Values estimated by a neural network (not simulated directly)

Compound & Space group & Case & Method & E$_{form}$ [eV] \\
\hline
Au$_2$SnTeS$_2$ & Imm2 & v$_{\mathrm{Sn}}^{0}$ center, under tin-rich conditions & ML-r2SCAN+rVV10 & 1.97 \\